Surrogate-model predictions

formula	theory	remark	W_sep [J m⁻²]
CuPd(110) on C(0001) (graphite structure)	surrogate r²SCAN+rVV10	this method failed its lab check	0.54
Fm-3m Rh(111) on Fd-3m LaRu2(111)	surrogate r²SCAN+rVV10	-	3.68
P-31m SrSb2O6 (11-20) grown on Pnma Sr2Si (100)	surrogate r²SCAN+rVV10	-	2.24
I4/mmm Gd2BiO2 (001) grown on Pnma NaMgF3 (010)	surrogate r²SCAN+rVV10	this method failed a lab check: work of separation	1.3